Surrogate-model predictions for possibly hypothetical materials:

At the ML-DFT-r2SCAN level, monoclinic SrSn7N10 (Pc) shows an electronic polarizability of 39.7 Å³ per formula unit.

At the ML-DFT-r2SCAN level, monoclinic Y2Nb3Si4 (P21/c) shows a reflectivity (450 nm) of 45.6 %.